Approximate values from a learned model for known or invented materials.

With ML-r2SCAN, we obtain for gold arsenide (Au5As) [Cmme, #67] a plasma energy ħω_p of 5.42 eV.
With ML-r2SCAN+rVV10, we obtain for VAs [Pmma] a plasma energy ħω_p of 1.90 eV.